Surrogate-model predictions for real and hypothetical materials (not calculations):

[ML-HSE06 hybrid DFT] RaPdF₆ (R3̄m): high-frequency dielectric constant = 2.71
[ML-r2SCAN meta-GGA] Na₂HAsO₄·H₂O (P1̄): high-frequency dielectric constant = 2.41
[ML-HSE06 hybrid DFT] Li2MgSi (P-43m): high-frequency dielectric constant = 14.7
[ML-r2SCAN meta-GGA] BeCu₂SnP₆ (Pca2₁): high-frequency dielectric constant = 14.3
[ML-r2SCAN+rVV10 and HSE06] Sr3SbBr3 (I4132): high-frequency dielectric constant = 4.23
[ML-r2SCAN meta-GGA] Li3GaP2 (Ibam): high-frequency dielectric constant = 7.62
[ML-HSE06 hybrid DFT] TlPd2F5 (P42/mbc): high-frequency dielectric constant = 3.43
[ML-r2SCAN meta-GGA] Be₃Cu(OH)₆F₂ (P1̄): r2SCAN high-frequency relative permittivity = 2.55
[ML-r2SCAN meta-GGA] CaBi6O4(AsO4)4 (P-1): high-frequency dielectric constant = 4.51
[ML-HSE06 hybrid DFT] La2MgZrO6 (P21/c): high-frequency dielectric constant = 4.15
[ML-HSE06 hybrid DFT] Lu₁₆O₂₃ (P1): high-frequency dielectric constant = 3.88
[ML-HSE06 hybrid DFT] Ni₃Fe₂(SO₃)₆ (R3̄c): high-frequency dielectric constant = 3.36
[ML-HSE06, on the structure from r2SCAN+U] PdGa₄O₈ (C2/m): high-frequency dielectric constant = 4.27
[ML-HSE06 hybrid DFT] CuAl₅Te₈ (P4̄2m): high-frequency dielectric constant = 7.32
[ML-HSE06, on the structure from r2SCAN+U] Zn₂BaO₄ (I4₁/a): ε∞ (HSE06) = 3.91
[ML-r2SCAN meta-GGA] Be₂TeSe (I4̄2d): r2SCAN high-frequency relative permittivity = 6.32
[ML-r2SCAN+U and HSE06] CaCoP₂O₇ (P2₁2₁2₁): high-frequency dielectric constant = 2.78
[ML-r2SCAN and r2SCAN+rVV10] Hg2PF2 (C2/m): high-frequency dielectric constant = 6.38
[ML-HSE06 hybrid DFT] Rh₃NbSe₇ (C222₁): high-frequency dielectric constant = 14.8
[ML-r2SCAN meta-GGA] SrScH5 (C2/c): r2SCAN high-frequency relative permittivity = 4.89
[ML-HSE06 hybrid DFT] ScMnON (Pmc2₁): high-frequency dielectric constant = 6.13
[ML-HSE06 hybrid DFT] Gd₂ScCoO₆ (Pmma): high-frequency dielectric constant = 4.77
[ML-r2SCAN and HSE06] AuF2 (Pbca): high-frequency dielectric constant = 3.85
[ML-r2SCAN+U and HSE06] MgIn₄O₁₂ (P1): high-frequency dielectric constant = 3.50
[ML-r2SCAN meta-GGA] NiTi(SO4)3 (R3c): high-frequency dielectric constant = 3.34
[ML-r2SCAN meta-GGA] Ca₁₃Cd₄O₁₇ (P1): high-frequency dielectric constant = 3.86
[ML-HSE06 hybrid DFT] YInOSe₂ (P4/nmm): high-frequency dielectric constant = 7.37
[ML-r2SCAN meta-GGA] Bi₂O₂Te (bismuth oxytelluride) (I4/mmm): r2SCAN high-frequency relative permittivity = 14.1
[ML-HSE06 hybrid DFT] Sc₄Sn₃S₄O₈ (P2₁/c): high-frequency dielectric constant = 5.17
[ML-HSE06 hybrid DFT] AuP₂N₁₂ (P1̄): high-frequency dielectric constant = 3.85
[ML-r2SCAN meta-GGA] KAsO₃ (potassium metaarsenate) (P1̄): r2SCAN high-frequency relative permittivity = 2.47
[ML-r2SCAN meta-GGA] CaBi₂O₄ (R3m): r2SCAN high-frequency relative permittivity = 5.38